Surrogate-model predictions

| Compound | Space group | Case | Functional | Remark | Transition level ε(0/2+) measured from the VBM [eV] |
|---|---|---|---|---|---|
| monoclinic hafnium oxide | P21/c, monoclinic | N_i–N_i center | ML-estimated HSE | shallow levels aren't counted | 2.35 |